Estimates for ideal, clean interfaces

According to surrogate r2SCAN+rVV10, the tetragonal MoSi₂(001)/hexagonal PrBr₃(112̄0) interface (remark: this method failed a lab check: work of separation) has a work of separation W_sep of 0.4 J/m2.

At the surrogate r2SCAN+rVV10 level, Fm-3m Co2MnSi(110) on P4/nmm LaOF(001) (remark: this method failed a lab check: work of separation) shows a work of separation W_sep of 0.9 J/m2.

At the surrogate r2SCAN+rVV10 level, the orthorhombic La₄O₄Se₃(100)/rhombohedral RbTmS₂(0001) interface shows a work of separation W_sep of 0.6 J/m2.

At the surrogate r2SCAN+rVV10 level, the cubic TmAu(110)/orthorhombic Co₂Si(101) interface shows a work of separation W_sep of 3.4 J/m2.

According to surrogate r2SCAN+rVV10, P4/mmm BaNb4O6(001) on Fm-3m Co2FeAl(100) has a work of separation W_sep of 3.1 J/m2.

At the surrogate r2SCAN+rVV10 level, the orthorhombic Ir₂Si(100)/tetragonal Mo₂B(001) interface shows a work of separation W_sep of 5.4 J/m2.

According to surrogate r2SCAN+rVV10, the cubic PtSn₂(110)/cubic TaRuSb(110) interface (remark: this method failed a lab check: work of separation) has a work of separation W_sep of 2.9 J/m2.

According to surrogate r2SCAN+rVV10, Fm-3m Ca(110) on P6222 NbGe2(10-10) has a work of separation W_sep of 2.4 J/m2.

According to surrogate r2SCAN+rVV10, the orthorhombic FeB(210)/cubic RuAl(110) interface has a work of separation W_sep of 3.9 J/m2.

At the surrogate r2SCAN+rVV10 level, the rhombohedral TlSbTe₂(0001)/orthorhombic La₃TaO₇(110) interface shows a work of separation W_sep of 0.8 J/m2.

According to surrogate r2SCAN+rVV10, Im-3m Ta(110) on Fm-3m Cs2SnCl6(100) (remark: this method failed a lab check: work of separation) has a work of separation W_sep of 0.5 J/m2.

At the surrogate r2SCAN+rVV10 level, the cubic ZnS(100)/cubic Cu₃VSe₄(100) interface shows a work of separation W_sep of 1 J/m2.

According to surrogate r2SCAN+rVV10, I4/m Nb4N5(001) on Im-3m W(100) has a work of separation W_sep of 5.1 J/m2.

At the surrogate r2SCAN+rVV10 level, an Ag(111)/Al₂O₃(112̄0) (corundum type) stack (remark: this method failed a lab check: a work of adhesion's change between two substrates) shows a work of separation W_sep of 0.7 J/m2.

According to surrogate r2SCAN+rVV10, the hexagonal Mg(0001)/tetragonal Hf₂Si(211) interface has a work of separation W_sep of 2.1 J/m2.

According to surrogate r2SCAN+rVV10, P-4m2 InGaSb2(100) [zincblende (110)] on F-43m YPtSb(100) has a work of separation W_sep of 1.1 J/m2.